# Machine-learning estimates for materials that may not exist (not calculations)

Formula & Space group & Case & Theory & Remark & Result \\
\hline
AlAs/Al$_{0.5}$Ga$_{0.5}$As$_{0.6875}$P$_{0.3125}$ heterojunction on GaAs$_{0.5}$P$_{0.5}$(001) & - & - & ML-HSE06+SOC & this method failed a lab check & electron barrier from the first layer into the second 0.24 eV \\
Cu$_2$CdSiTe$_2$S$_2$ & Fmm2, no. 42 & Al replacing Cu & ML-r2SCAN with HSE06 band edges & further charges may be stable & transition level above valence band (+1/0) 1.03 eV \\